Estimates for ideal, clean interfaces

{"formula": "NaCl(100) covered by RuS2(100)", "xc": "estimated r2SCAN+rVV10", "ideal work of separation [J/m2]": 0.6}
{"formula": "Ti2AlC(0001) covered by ScB12(100)", "xc": "estimated r2SCAN+rVV10", "ideal work of separation [J/m2]": 5.1}
{"formula": "SnS2(0001) covered by MnIr(110)", "xc": "estimated r2SCAN+rVV10", "remark": "this method failed a lab check: work of separation", "ideal work of separation [J/m2]": 2.5}
{"formula": "As2O5(100) covered by ZnRh2O4(100)", "xc": "estimated r2SCAN+rVV10", "ideal work of separation [J/m2]": 2}
{"formula": "Ba3As2O8(0001) covered by Bi2Te3(0001)", "xc": "estimated r2SCAN+rVV10", "ideal work of separation [J/m2]": 0.2}
{"formula": "Pd3Te2(110) covered by Co2FeSi(111)", "xc": "estimated r2SCAN+rVV10", "ideal work of separation [J/m2]": 3.3}
{"formula": "IrO2(110) covered by cubic La(111)", "xc": "estimated r2SCAN+rVV10", "ideal work of separation [J/m2]": 5.2}
{"formula": "ZnCN2(100) covered by TiO2(100) (P42/mnm)", "xc": "estimated r2SCAN+rVV10", "ideal work of separation [J/m2]": 0.5}
{"formula": "CaSb2O6(11-20) covered by Pb(110)", "xc": "estimated r2SCAN+rVV10", "remark": "this method failed a lab check: work of separation", "ideal work of separation [J/m2]": 1.2}
{"formula": "Pnma NiSi(001) on I41/amd ThSiO4(110)", "xc": "estimated r2SCAN+rVV10", "remark": "this method failed a lab check: work of separation", "ideal work of separation [J/m2]": 1.9}
{"formula": "PtCoO2(0001) covered by CuAl2(211)", "xc": "estimated r2SCAN+rVV10", "ideal work of separation [J/m2]": 6}
{"formula": "CaMg2N2(0001) covered by ZnV2O6(001)", "xc": "estimated r2SCAN+rVV10", "ideal work of separation [J/m2]": 1.2}
{"formula": "Na(110)/rutile-structured MgF2(100) interface", "xc": "estimated r2SCAN+rVV10", "remark": "this method failed a lab check: a work of adhesion's change between two substrates", "ideal work of separation [J/m2]": 0.4}
{"formula": "MgSiN2(100) covered by RbLuSe2(10-11)", "xc": "estimated r2SCAN+rVV10", "ideal work of separation [J/m2]": 0.6}
{"formula": "NiB(010) covered by Dy(10-10)", "xc": "estimated r2SCAN+rVV10", "ideal work of separation [J/m2]": 3.3}
{"formula": "KDyS2(10-14) covered by Os(0001)", "xc": "estimated r2SCAN+rVV10", "remark": "this method failed a lab check: work of separation", "ideal work of separation [J/m2]": 1.4}
{"formula": "Pd3Sn(100) covered by TaNi2(112)", "xc": "estimated r2SCAN+rVV10", "ideal work of separation [J/m2]": 4.5}
{"formula": "TiN(100) covered by Ta2Ni(101)", "xc": "estimated r2SCAN+rVV10", "ideal work of separation [J/m2]": 3.3}
{"formula": "HoAs(100) covered by V(100)", "xc": "estimated r2SCAN+rVV10", "ideal work of separation [J/m2]": 2.6}
{"formula": "Fm-3m Cu(100) on P213 PdGa(100)", "xc": "estimated r2SCAN+rVV10", "ideal work of separation [J/m2]": 2.8}
{"formula": "LaS(100) covered by YMg(110)", "xc": "estimated r2SCAN+rVV10", "ideal work of separation [J/m2]": 1.1}
{"formula": "GdAlO3(110) covered by Bi2TeO6(110)", "xc": "estimated r2SCAN+rVV10", "ideal work of separation [J/m2]": 2.9}
{"formula": "Na2PtO2(011) covered by Si2N2O(110)", "xc": "estimated r2SCAN+rVV10", "ideal work of separation [J/m2]": 1.7}
{"formula": "P63/mmc Zr3Al3C5(0001) on Pnma BaSi2O5(100)", "xc": "estimated r2SCAN+rVV10", "remark": "this method failed a lab check: work of separation", "ideal work of separation [J/m2]": 0.5}
{"formula": "GeS(100) covered by Y4C5(110)", "xc": "estimated r2SCAN+rVV10", "remark": "this method failed a lab check: work of separation", "ideal work of separation [J/m2]": 1.3}
{"formula": "KErS2(0001) covered by PbTi3O7(001)", "xc": "estimated r2SCAN+rVV10", "ideal work of separation [J/m2]": 0.9}
{"formula": "P63/m Nb3Se4(11-20) on Pm-3n Mo3Si(100)", "xc": "estimated r2SCAN+rVV10", "ideal work of separation [J/m2]": 1.9}
{"formula": "KAuO2(010) covered by TaGe2(0001)", "xc": "estimated r2SCAN+rVV10", "remark": "this method failed a lab check: work of separation", "ideal work of separation [J/m2]": 0.4}
{"formula": "Pnma Ni2Si(101) on Pnma PtSi(101)", "xc": "estimated r2SCAN+rVV10", "ideal work of separation [J/m2]": 3.6}
{"formula": "F-43m InSb(111)A on Pnma PbBr2(001)", "xc": "estimated r2SCAN+rVV10", "ideal work of separation [J/m2]": 0.4}
{"formula": "Imm2 Cu2GeTe3(121) on P42/mnm Bi2MgO6(101)", "xc": "estimated r2SCAN+rVV10", "remark": "this method failed a lab check: work of separation", "ideal work of separation [J/m2]": 1.7}
{"formula": "Au(001)/molybdenum disilicide-structured WSi2(110) interface", "xc": "estimated r2SCAN+rVV10", "remark": "this method has passed no lab check, and failed one on pairs that react", "ideal work of separation [J/m2]": 2.7}